Values estimated by a neural network for possibly hypothetical materials:

1. Cr2Ga4Pt3 (C2/m): ML-DFT (r2SCAN) cohesive energy 4.34 eV/atom
2. rhombohedral Ag6BiAsS6 (R3): ML-hybrid DFT (HSE06) predicted band gap with spin-orbit coupling 1.58 eV
3. triclinic Fe2VO4(PO4) (P-1): ML-DFT (r2SCAN) ionic permittivity 10.2
4. orthorhombic La2PtSn (Amm2): ML-DFT (r2SCAN) interband ε2 (1 eV) 30.8
5. rhombohedral MnSi(BO3)2 (R-3), temperature: 300 K: ML-r2SCAN+U heat capacity weighted anharmonic linewidth percent of frequency 1.03
6. trigonal BeSrF3Br (P3m1): ML-r2SCAN with spin–orbit coupling valence spin splitting 0.10 meV
7. rhombohedral LuYMgSnO6 (R3): ML-r2SCAN+U vibrational free energy (298 K) 37 meV/atom
8. trigonal W2TeSeS2 (P3m1): ML-r2SCAN+rVV10 Debye temperature of the mean phonon frequency 420 K